Estimated by a model fitted to DFT

iron monostannide (0001)/titanium diboride (0001) interface by surrogate r2SCAN+rVV10 => work of separation 4.5 J/m²
technetium(10-10)/niobium(111) interface by surrogate r2SCAN+rVV10 => work of separation 4.79 J/m²
Pnma Ca2Ge(001) on Cmc21 Mg2PN3(100) by surrogate r2SCAN+rVV10 => work of separation 1.02 J/m²
cadmium(0001)/barium indate (100) interface by surrogate r2SCAN+rVV10 (remark: this method failed a lab check: work of separation) => work of separation 1.78 J/m²
YPt₃(100)/CuAl(10-1) interface by surrogate r2SCAN+rVV10 => work of separation 4.57 J/m²
Ga₂AsP(100) [zincblende (110)]/boron arsenide (110) interface by surrogate r2SCAN+rVV10 => work of separation 1.23 J/m²
tungsten carbide (10-10)/osmium(10-10) interface by surrogate r2SCAN+rVV10 => work of separation 5.5 J/m²
ScRh₃(110)/TiAlN₂(001) [rock salt (100)] interface by surrogate r2SCAN+rVV10 => work of separation 3.46 J/m²
lanthanum hexaboride (111)/CaTi₂O₄(010) interface by surrogate r2SCAN+rVV10 => work of separation 1.67 J/m²
titanium(10-11)/cobalt monoboride (001) interface by surrogate r2SCAN+rVV10 => work of separation 6.17 J/m²
Fm-3m HfN(100) on Fm-3m KBr(100) by surrogate r2SCAN+rVV10 (remark: this method failed a lab check: work of separation) => work of separation 0.48 J/m²
hafnium disilicide (010)/NbGa₃(101) interface by surrogate r2SCAN+rVV10 => work of separation 3.08 J/m²
P6/mmm AlB2(10-11) on P2/c ScNbO4(110) by surrogate r2SCAN+rVV10 (remark: this method failed a lab check: work of separation) => work of separation 1.35 J/m²
copper germanium telluride (010)/aluminum antimonide (110) interface by surrogate r2SCAN+rVV10 (remark: this method failed a lab check: work of separation) => work of separation 1.1 J/m²
HfMo₂(111)/potassium(110) interface by surrogate r2SCAN+rVV10 => work of separation 1.21 J/m²
Nb₄AlC₃(0001)/titanium disilicide (001) (Fddd) interface by surrogate r2SCAN+rVV10 => work of separation 4.35 J/m²
lanthanum nitride (100)/cubic copper(I) iodide (100) interface by surrogate r2SCAN+rVV10 => work of separation 1 J/m²
lithium oxide (111)/sodium lutetium sulfide (10-14) interface by surrogate r2SCAN+rVV10 => work of separation 0.61 J/m²
titanium diselenide (0001)/potassium azide (001) interface by surrogate r2SCAN+rVV10 (remark: this method failed a lab check: work of separation) => work of separation 0.17 J/m²
magnesium tantalate (101)/zinc tungstate (010) interface by surrogate r2SCAN+rVV10 => work of separation 0.89 J/m²
cadmium silicon arsenide (101)/titanium dioxide (110) (P4₂/mnm) interface by surrogate r2SCAN+rVV10 => work of separation 0.39 J/m²
AuSn(10-11)/Ba₂ZrO₄(001) interface by surrogate r2SCAN+rVV10 (remark: this method failed a lab check: work of separation) => work of separation 0.93 J/m²
Fm-3m Ag(100) on Pbcn AlTaO4(010) by surrogate r2SCAN+rVV10 (remark: this method failed a lab check: work of separation) => work of separation 0.78 J/m²
I-42m Cu2CdGeSe4(001) on F-43m GaAs(100) by surrogate r2SCAN+rVV10 => work of separation 1.22 J/m²
AlTi₄N₃(0001)/bismuth selenide (0001) interface by surrogate r2SCAN+rVV10 (remark: this method failed a lab check: work of separation) => work of separation 3.08 J/m²
YPt₂(110)/copper zinc germanium sulfide (001) interface by surrogate r2SCAN+rVV10 (remark: this method failed a lab check: work of separation) => work of separation 1.87 J/m²
silver(001) in contact with yttrium phosphate (100) by surrogate r2SCAN+rVV10 (remark: this method failed a lab check: a work of adhesion's change between two substrates) => work of separation 0.68 J/m²
tungsten carbide (10-11)/ruthenium(0001) interface by surrogate r2SCAN+rVV10 => work of separation 4.92 J/m²
cubic germanium telluride (111)/GST124(0001) interface by surrogate r2SCAN+rVV10 => work of separation 0.49 J/m²
trinickel phosphide (110)/copper gallium telluride (110) interface by surrogate r2SCAN+rVV10 (remark: this method failed a lab check: work of separation) => work of separation 1.28 J/m²
Pnnm RuAs2(010) on Fm-3m MgO(100) by surrogate r2SCAN+rVV10 => work of separation 0.47 J/m²
copper(111) in contact with lanthanum aluminate (11−20) by surrogate r2SCAN+rVV10 (remark: this method failed a lab check: a work of adhesion's change between two substrates) => work of separation 1.04 J/m²